Crystal, Space group, Case, Functional, Remark, Result
Ti3AlC2/BP(110) stack, -, -, ML-r²SCAN with HSE06 band edges, this method failed a lab check, electron Schottky barrier 1.24 eV
Si10Te57Se33 glass, -, -, ML-r²SCAN+rVV10, a learned potential made the glass, density ρ 4.93 g/cm3
LaPrZr2O7, Imma, -, ML-HSE, 4f levels left out, estimated energy band gap 5.29 eV
amorphous Ga92O8 at 2.385 g/cm³, -, -, ML-r²SCAN, a learned potential made the glass, ε(0) 20.2
amorphous Si53Al34Y13 oxide, -, -, ML-HSE, a learned potential made the glass, estimated band gap (tail states included) 5.75 eV
K2RbYZrS4O2, R-3m, at 300 K, ML-r²SCAN+rVV10, -, lattice thermal conductivity without isotope scattering 2.16 W/m·K
MgSi5C5, P3m1, -, ML-r²SCAN, -, bulk modulus K 197 GPa
CaSi4(PO4)6, Pmn21, -, ML-HSE, -, ion-clamped dielectric constant 2.41
DyCu2Ga2, I4/mmm, -, ML-r²SCANh, 4f levels left out, estimated energy band gap 0.00 eV
SrY2Ta2N6, Ccc2, T/K = 300, ML-r²SCAN, -, lattice thermal conductivity without isotope scattering 6.6 W/m·K
BiCu4O8, C2/m, -, ML-r²SCAN+U, -, effective mass (holes) 2.69 m_e
Sc3Os, I4/mmm, -, ML-r²SCAN, -, estimated energy band gap 0.00 eV
PdSb2/diamond(110) stack, -, -, ML-r²SCAN, -, specific interfacial energy 4.50 J/m^2
MoGe12As6, R-3, -, ML-r²SCAN, -, bulk modulus K 51.2 GPa
C6H3Br3N2, Imma, -, ML-r²SCAN+rVV10, -, estimated energy band gap 3.03 eV
61.5HfO2·26.8SiO2·11.7Al2O3 glass, -, -, ML-r²SCAN+rVV10, a learned potential made the glass, energy of formation ΔEf -3.43 eV/atom